Machine-learning estimates, not calculations

At the estimated r2SCAN+rVV10 level, Nb3Se4 (11-20) on top of KCuO2 (010) (remark: this method failed a lab check: work of separation) shows a work per unit area to separate the interface into two free surfaces of 0.2 J/m^2.

According to estimated r2SCAN+rVV10, Sr3SnO (110) on top of Mo3Te4 (01-12) has a work per unit area to separate the interface into two free surfaces of 1 J/m^2.

According to estimated r2SCAN+rVV10, Rh(001) on CaO(001) (rock salt structure) (remark: this method failed a lab check: a work of adhesion's change between two substrates) has a reversible work per unit area to separate the interface into two free surfaces of 1.2 J/m^2.

According to estimated r2SCAN+rVV10, P-6m2 LiPd(10-11) on I41/a CaZnF4(101) (remark: this method failed a lab check: work of separation) has a work per unit area to separate the interface into two free surfaces of 2 J/m^2.

According to estimated r2SCAN+rVV10, Ge (110) on top of Si (100) has a work per unit area to separate the interface into two free surfaces of 2.4 J/m^2.

At the estimated r2SCAN+rVV10 level, Cu2ZnSnS4 (001) on top of BeTe (100) shows a work per unit area to separate the interface into two free surfaces of 1.8 J/m^2.

At the estimated r2SCAN+rVV10 level, FeB (110) on top of Al (111) shows a work per unit area to separate the interface into two free surfaces of 3.1 J/m^2.

At the estimated r2SCAN+rVV10 level, LaPd3 (100) on top of CuGaTe2 (110) (remark: this method failed a lab check: work of separation) shows a work per unit area to separate the interface into two free surfaces of 1.8 J/m^2.

At the estimated r2SCAN+rVV10 level, VNi3 (001) on top of PaAs (100) shows a work per unit area to separate the interface into two free surfaces of 3.6 J/m^2.

At the estimated r2SCAN+rVV10 level, Fm-3m MgO(100) on Pmn21 Cu2HgSiSe4(110) shows a work per unit area to separate the interface into two free surfaces of 0.3 J/m^2.

At the estimated r2SCAN+rVV10 level, Tc (10-10) on top of CaCO3 (10-14) (remark: this method failed a lab check: work of separation) shows a work per unit area to separate the interface into two free surfaces of 0.9 J/m^2.

According to estimated r2SCAN+rVV10, ScPd3 (110) on top of V3Sb (110) has a work per unit area to separate the interface into two free surfaces of 4.8 J/m^2.

According to estimated r2SCAN+rVV10, V (110) on top of Ru4Si3 (010) has a work per unit area to separate the interface into two free surfaces of 5.7 J/m^2.

At the estimated r2SCAN+rVV10 level, Fd-3m LaNi2(111) on R-3m B6P(0001) (remark: this method failed a lab check: work of separation) shows a work per unit area to separate the interface into two free surfaces of 3.1 J/m^2.

At the estimated r2SCAN+rVV10 level, BaZrN2 (001) on top of BaZnO2 (01-12) shows a work per unit area to separate the interface into two free surfaces of 0.8 J/m^2.

According to estimated r2SCAN+rVV10, MnPS3 (001) on top of Li2Te (111) has a work per unit area to separate the interface into two free surfaces of 0.3 J/m^2.

At the estimated r2SCAN+rVV10 level, a RuAl (110)/fluorite-structured CoSi2 (110) stack (remark: this method has passed no lab check, and failed one on pairs that react) shows a reversible work per unit area to separate the interface into two free surfaces of 4.2 J/m^2.

According to estimated r2SCAN+rVV10, FePt (001) on top of Bi2TeO6 (010) (remark: this method failed a lab check: work of separation) has a work per unit area to separate the interface into two free surfaces of 2.7 J/m^2.

According to estimated r2SCAN+rVV10, P63/mmc Co(0001) on P63/mmc Na3P(10-10) (remark: this method failed a lab check: work of separation) has a work per unit area to separate the interface into two free surfaces of 0.7 J/m^2.

At the estimated r2SCAN+rVV10 level, Sb2S3 (101) on top of InGaP2 (001) [zincblende (100)] shows a work per unit area to separate the interface into two free surfaces of 0.5 J/m^2.

According to estimated r2SCAN+rVV10, β-W (100) on top of TmTl (100) has a work per unit area to separate the interface into two free surfaces of 3.8 J/m^2.

According to estimated r2SCAN+rVV10, I4/mmm TiAl3(112) on P-3m1 MgAl2C2(0001) (remark: this method failed a lab check: work of separation) has a work per unit area to separate the interface into two free surfaces of 1.5 J/m^2.

According to estimated r2SCAN+rVV10, Cs (100) on top of LaSe (100) has a work per unit area to separate the interface into two free surfaces of 0.3 J/m^2.

At the estimated r2SCAN+rVV10 level, a Cr (110)/valentinite-structured Sb2O3 (100) stack (remark: this method failed a lab check: a work of adhesion's change between two substrates) shows a reversible work per unit area to separate the interface into two free surfaces of 0.9 J/m^2.